Estimates, from a fitted model

Columns: ML-estimated band gap [eV]; ML-estimated mean atomic volume [Å³/atom]; ML-estimated polycrystalline Young's modulus [GPa]; ML-estimated highest phonon frequency ω_max [cm-1]; ML-estimated total thermal conductivity [W/(m K)]
R-3m KInSi2O6 5.1 13.06 125 1041 3.96
Al4Hg2PdS8Se 2.2 22.7 51 525 1.13
Ca4Ti0.2Ir0.8O6 1.3 12.65 125 663 2.52
Al0.8Ga0.2GeTe3 1.1 30.2 38.6 376 0.83
P2_1/c Cs2NbF7 6.0 19.29 22.6 659 0.91
Se0.98O0.02 1.9 27.5 24.3 309 1.17
Cs2Ca0.08Cd0.92Se2O6 4.7 18.68 46.6 786 0.88
Si2CoS2N2 2.6 15.17 109 1050 9.0
Cs2SnI4.1Br1.9 1.5 42.0 13.7 188 0.376
PrTaP2O9 4.6 13.80 115 1222 2.52
Sr3V3H3Se10Cl4 1.4 23.2 31.1 1247 0.73
Cd2CuP1.8V0.2O8 3.1 12.50 97 1175 2.78
C2/m CaV2PbO8 2.4 13.61 92 900 2.52
Na2Cr7O22 1.8 14.40 37.4 1036 1.90
AgBiSnSe3 0.52 26.2 42.9 190 0.375
Zn0.98Cd0.02Te 2.3 28.2 60 186 8.2
Pnma KMgSbS4 2.4 26.5 29.2 411 1.22
P6_3cm HoMn0.97Sm0.03S3 1.4 20.7 86 362 1.50
Cs2SnSe8 1.7 33.2 22.1 269 0.476
RbAlSiO4 7.3 15.14 84 1060 2.46
Sr3Bi(VO4)3 2.6 14.75 87 905 1.47
Ba1.9Sr0.1TbSbO6 4.2 15.12 196 753 2.87
In1.99Si0.01O3 3.3 12.80 174 662 10.4
Cs2NaTmI6 4.0 44.3 17.5 162 0.434